In6WO12 in R-3, interstitial N; an ML model of the study of a defect (r²SCAN, against HSE06's band edges, with one trapped carrier's self-interaction removed) (remark: further charges may be stable); defect formation energy at mid-gap under the most favorable growth conditions: 4.64 eV
Nb₄O₁₅Sr₅ (0001) surface in P-3c1, no. 165, from the bulk band edges; ML-r²SCAN; ionisation energy: 5.61 eV
AgHf₁₆Ir₇Zr₈ in Cmcm, no. 63; ML-r²SCAN; formation energy: -0.51 eV atom⁻¹
B₄Ir₄La (001) surface in P4₂/n, no. 86; ML-RPBE; Ead of H using RPBE: -0.45 eV